Within ML-HSE, Ge2SiC in I-42d is found to have an estimated electronic band gap of 0.70 eV.
Within ML-r²SCAN, Ir₈Sn₃Sc₅Na₂ in P3̄m1 is found to have an estimated electronic band gap of 0.00 eV.
Within ML-r²SCAN with hybrid band edges, the interface between a-Sc₀.₇Mg₀.₃O₁.₃₅ and tungsten diselenide monolayer (remark: a learned potential made the glass; this method failed a lab check) is found to have a conduction band offset of the insulator with respect to the semiconductor of 2.36 eV.
Within ML-HSE06 + spin-orbit coupling, the GaAsSb (Sb content 81.25%)/InAsP (P content 87.5%) interface, pseudomorphic on GaAs(001) (remark: this method failed a lab check) is found to have a valence band offset of the first layer with respect to the second layer of 1.14 eV.
LuSrIO₆ in P3̄1c was studied in ML-r²SCAN, where its CBM effective mass equals 0.68 m0.
The point defect P_{In} in SnGaInMgP₄ in P6₃ was studied in ML-HSE (remark: further charges may be stable), where its (+/0) donor level above the valence band equals 1.16 eV.
PdAg₃F₈ in C222 was studied in ML-r²SCAN, where its estimated electronic band gap equals 0.00 eV.
the MnTa (110) surface in Pm3̄m was studied in ML-RPBE, where its RPBE-calculated adsorption energy E_ads for OH equals -1.58 eV.